Estimated by a model fitted to DFT

{"compound": "Ti(0001)/Na2S(111)", "method": "ML-estimated r²SCAN+rVV10", "remark": "this method failed a lab check: work of separation", "work of separation [J/m²]": 0.78}
{"compound": "Ni2B(101)/Ti2InN(0001)", "method": "ML-estimated r²SCAN+rVV10", "work of separation [J/m²]": 5.11}
{"compound": "Pm-3m HoHg(110) on Im-3m Li(110)", "method": "ML-estimated r²SCAN+rVV10", "work of separation [J/m²]": 1.49}
{"compound": "Ti2O(0001)/CoAl(110)", "method": "ML-estimated r²SCAN+rVV10", "work of separation [J/m²]": 4.77}